Neural-network predictions for materials that may not exist (not calculations).

| Compound | Theory | Energy per unit interface area [J/m^2] |
|---|---|---|
| BeAu on InP(001) | ML-r2SCAN | 0.7 |